Learned estimates of DFT results for possibly hypothetical materials:

When a-Si0.6Hf0.4O1.71In0.19 on a Si3Ge substrate is calculated with ML-r²SCAN with hybrid band edges (remark: a learned potential made the glass; this method failed a lab check), the conduction band offset (CBO, Si0.6Hf0.4O1.71In0.19 relative to Si3Ge) is 1.75 eV.